Task: estimate the ML-r2SCAN with HSE06 band edges result for a europium dopant on a magnesium site in Mg₂VN₃ (Cmc2₁) (growth conditions most conducive to defect formation) (remark: further charges may be stable).
Answer: formation energy with Fermi level at valence band top (charge -1) 4.54 eV

Q: What does ML-r2SCAN+U give for LuAlO₄ (Pmmn)?
A: The vibrational free energy (100 K) is 75.7 meV/atom.

Q: What does ML-DFT (r2SCAN) give for Cs₂K₁₀Rb₃Ga₅As₁₀ (Ibam)?
A: The highest phonon frequency is 256 cm-1.

Q: What does ML-DFT (r2SCAN) give for Ag₂Sc₂ZrO₆ (P-31m)?
A: The highest phonon frequency is 718 cm-1.

Q: What does ML-r2SCAN+U shifted to the HSE06 gap give for Li₂MgFeO₄ (P2/c)?
A: The predicted onset above band gap is 0.167 eV.

Q: What does ML-r2SCAN shifted to the HSE06 gap give for Rb2BaMnH6 (I-4)?
A: The refractive index at long wavelengths is 1.75.

Task: estimate the ML-DFT (r2SCAN) result for Cu₇Bi (Fm-3m).
Answer: unscreened plasma energy of free electrons 6.03 eV

Q: What does ML-DFT (r2SCAN) give for Hf₃₅MgZnIr₈ (P-42₁m)?
A: The least unscreened plasma energy over polarisations is 1.81 eV.